Estimates from a network trained on simulations for materials that may not exist (not first-principles results)

1. CuZnGaTe3 (space group Cm): ML-r²SCAN+rVV10 bulk modulus 56 GPa
2. Rh2O3 (100) on top of tetragonal PbTiO3 (100): ML-r²SCAN+rVV10 with HSE06 band edges valence offset (film less substrate) 0.5 eV